Surrogate-model predictions

Task: estimate the surrogate DFT-HSE06 result for copper replacing gallium neighboring germanium replacing gallium in zinc-blende gallium arsenide.
Answer: pair binding energy (positive means attraction) for Fermi energy at mid-gap 0.58 eV

Q: What does ML-estimated DFT-HSE06 give for indium replacing zirconium neighboring silicon replacing zirconium in baddeleyite (zirconia)?
A: The pair binding energy (positive means attraction) for Fermi energy at the conduction band edge is -0.1 eV.

Q: What does ML-estimated DFT-HSE06 give for an interstitial carbon atom neighboring an interstitial lithium atom in germanium-I?
A: The pair binding energy (positive means attraction) for neutral pair from neutral constituents is 1.03 eV.

Q: What does ML-estimated DFT-HSE06 give for hafnium replacing gallium neighboring an interstitial hydrogen atom in alpha-gallium nitride?
A: The pair binding energy (positive means attraction) for Fermi energy at mid-gap is -0.27 eV.

Task: estimate the ML-estimated DFT-HSE06 result for beryllium replacing indium neighboring zirconium replacing indium in zinc-blende indium phosphide.
Answer: pair binding energy (positive means attraction) for Fermi energy at mid-gap 0.28 eV

Q: What does ML-DFT-HSE06 give for tellurium replacing silicon neighboring vanadium replacing silicon in 4H-silicon carbide?
A: The pair binding energy (positive means attraction) for neutral pair from neutral constituents is 1.24 eV.

Q: What does ML-predicted DFT-HSE06 give for magnesium replacing indium neighboring an interstitial beryllium atom in bixbyite indium oxide?
A: The pair binding energy (positive means attraction) for neutral pair from neutral constituents is 3.14 eV.

Q: What does ML-predicted DFT-HSE06 give for hafnium replacing germanium neighboring lithium replacing germanium in alpha-quartz germanium dioxide?
A: The pair binding energy (positive means attraction) for neutral pair from neutral constituents is 1.25 eV.

Task: estimate the surrogate DFT-HSE06 result for aluminum replacing indium neighboring lanthanum replacing gallium in IGZO (#10) (an ordered alloy).
Answer: pair binding energy (positive means attraction) for neutral pair from neutral constituents 0.26 eV

Q: What does ML-estimated DFT-HSE06 give for strontium replacing lanthanum neighboring an interstitial beryllium atom in hexagonal lanthanum oxide (#164)?
A: The pair binding energy (positive means attraction) for (Sr_La-Be_i) (q = -1) formed from Sr_La (q = -1) + Be_i (q = 0) is 0.14 eV.

Task: estimate the ML-predicted DFT-HSE06 result for arsenic replacing nitrogen neighboring lithium replacing silicon in beta-silicon nitride (#176).
Answer: pair binding energy (positive means attraction) for (As_N-Li_Si) (q = 0) formed from As_N (q = +1) + Li_Si (q = -1) 4.32 eV

Task: estimate the ML-estimated DFT-HSE06 result for an interstitial beryllium atom neighboring an interstitial copper atom in low quartz (silica).
Answer: pair binding energy (positive means attraction) for (Be_i-Cu_i) (q = +1) formed from Be_i (q = 0) + Cu_i (q = +1) 2.07 eV

Task: estimate the ML-predicted DFT-HSE06 result for lanthanum replacing aluminum neighboring rhenium replacing aluminum in corundum (alumina).
Answer: pair binding energy (positive means attraction) for (La_Al-Re_Al) (q = +1) formed from La_Al (q = 0) + Re_Al (q = +1) 0.3 eV

Q: What does surrogate DFT-HSE06 give for tellurium replacing nitrogen neighboring titanium replacing aluminum in 2H-aluminum nitride?
A: The pair binding energy (positive means attraction) for (Te_N-Ti_Al) (q = +2) formed from Te_N (q = +1) + Ti_Al (q = +1) is -0.12 eV.

Task: estimate the estimated DFT-HSE06 result for P on O's site next to interstitial K in monoclinic HfO2 (P21/c).
Answer: pair binding energy (positive means attraction) for (P_O-K_i) (q = +2) formed from P_O (q = +1) + K_i (q = +1) 0.16 eV

Task: estimate the surrogate DFT-HSE06 result for a missing titanium atom neighboring an interstitial chlorine atom in anatase titanium dioxide.
Answer: pair binding energy (positive means attraction) for (v_Ti-Cl_i) (q = +1) formed from v_Ti (q = 0) + Cl_i (q = +1) 1.37 eV

Q: What does ML-estimated DFT-HSE06 give for niobium replacing gallium neighboring an interstitial sodium atom in β-gallium oxide?
A: The pair binding energy (positive means attraction) for (Nb_Ga-Na_i) (q = +1) formed from Nb_Ga (q = 0) + Na_i (q = +1) is 0.09 eV.

Task: estimate the ML-predicted DFT-HSE06 result for the aluminum–vacancy pair in diamond cubic silicon (#227).
Answer: pair binding energy (positive means attraction) for Fermi energy at the conduction band edge 0.67 eV

Q: What does ML-predicted DFT-HSE06 give for Sc on Ga's site next to interstitial N in zinc-blende GaP (F-43m)?
A: The pair binding energy (positive means attraction) for Fermi energy at mid-gap is 0.49 eV.

Task: estimate the surrogate DFT-HSE06 result for iron replacing yttrium neighboring an interstitial beryllium atom in bixbyite yttrium oxide.
Answer: pair binding energy (positive means attraction) for neutral pair from neutral constituents 2.44 eV

Q: What does ML-predicted DFT-HSE06 give for fluorine replacing nitrogen neighboring fluorine replacing nitrogen in c-boron nitride?
A: The pair binding energy (positive means attraction) for (F_N-F_N) (q = -2) formed from F_N (q = -2) + F_N (q = 0) is 2.07 eV.

Task: estimate the ML-estimated DFT-HSE06 result for Ge on In's site next to Mg on Ga's site in CuAu-I ordered InGaAs2 (P-4m2) (an ordered alloy).
Answer: pair binding energy (positive means attraction) for Fermi energy at mid-gap 0.33 eV

Task: estimate the surrogate DFT-HSE06 result for Mo on Sn's site next to Y on Sn's site in α-SnO (P4/nmm).
Answer: pair binding energy (positive means attraction) for (Mo_Sn-Y_Sn) (q = +2) formed from Mo_Sn (q = +1) + Y_Sn (q = +1) -0.12 eV

Q: What does estimated DFT-HSE06 give for nitrogen replacing oxygen neighboring sulfur replacing oxygen in cuprous oxide (#224)?
A: The pair binding energy (positive means attraction) for neutral pair from neutral constituents is 0.2 eV.